ML-r²SCAN predicts that Np3Na3Ba2La4Ir18Ge18 (space group Cmm2, orthorhombic) has a bulk modulus of 111 GPa.

ML-r²SCAN predicts that intermetallic Ni4CoSn (space group C2/m, monoclinic) has a bulk modulus of 188 GPa.

ML-r²SCAN+rVV10 gives MnZr2TaO8 (manganese zirconium tantalum oxide) (space group C2/c, monoclinic) a bulk modulus of 188 GPa.

ML-r²SCAN+U predicts that MnCrSbO6 (space group Pbcn, orthorhombic) has a bulk modulus of 213 GPa.

ML-r²SCAN gives LaFeCH (space group Pmmm, orthorhombic) a bulk modulus of 109 GPa.

ML-r²SCAN predicts that Ca4Mg4TeO7 (space group P1, triclinic) has a bulk modulus of 104 GPa.

ML-r²SCAN predicts that TiCrGaC (titanium chromium gallium carbide) (space group P-6m2, hexagonal) has a bulk modulus of 149 GPa.

ML-r²SCAN predicts that CaHfNb2O8 (calcium hafnium niobium oxide) (space group C2, monoclinic) has a bulk modulus of 135 GPa.

ML-r²SCAN+rVV10 predicts that Be2AgB2 (beryllium silver boride) (space group P312, trigonal) has a bulk modulus of 156 GPa.

ML-r²SCAN gives TiOsW8C10 (titanium osmium tungsten carbide) (space group R3m, rhombohedral) a bulk modulus of 367 GPa.

ML-r²SCAN gives Cr4Ag3Rh36O36 (space group I-43m) a bulk modulus of 219 GPa.

ML-r²SCAN gives SrTi2As2O (space group P4/mmm, tetragonal) a bulk modulus of 83 GPa.

ML-r²SCAN+U predicts that ScCrO3 (space group Pnma) has a bulk modulus of 217 GPa.

ML-r²SCAN gives Ca3TmZrZn3H12Pd3 (space group R-3m, rhombohedral) a bulk modulus of 83 GPa.

ML-r²SCAN+rVV10 gives SrThO3 (strontium thorate) (space group Cmcm, orthorhombic) a bulk modulus of 119 GPa.

ML-r²SCAN predicts that TiTaCNBr2 (space group Pmm2, orthorhombic) has a bulk modulus of 35 GPa.

ML-r²SCAN+rVV10 predicts that Ta2WCl2 (tantalum tungsten chloride) (space group R32, rhombohedral) has a bulk modulus of 57 GPa.

ML-r²SCAN+U+rVV10 predicts that Ni3SiO5 (space group R-3, rhombohedral) has a bulk modulus of 216 GPa.

ML-GGA-PBEsol predicts that Zr5Al6Ga9N20 (zirconium aluminum gallium nitride) (space group R3, rhombohedral) has a bulk modulus of 191 GPa.

ML-r²SCAN predicts that Ru2Rh2C (ruthenium rhodium carbide) (space group R-3m, rhombohedral) has a bulk modulus of 301 GPa.

ML-r²SCAN predicts that intermetallic Ba3Ag3In8 (space group Immm, orthorhombic) has a bulk modulus of 44 GPa.

ML-r²SCAN predicts that La4N2O3 (space group C2, monoclinic) has a bulk modulus of 104 GPa.

ML-r²SCAN gives BaB8C2N6 (space group Pnnm, orthorhombic) a bulk modulus of 120 GPa.

ML-r²SCAN gives intermetallic V4Mn3Ir (space group P4/mmm, tetragonal) a bulk modulus of 115 GPa.